ML estimates for real and hypothetical materials (not first-principles results).

Compound; Method; Remark; Valence band offset ΔEv (positive if lower in the second layer) [eV]
interface of In0.1875Ga0.8125Sb with In0.5625Al0.4375As, pseudomorphic on InP(001); ML-HSE06 + SOC; this method failed a lab check; 1.2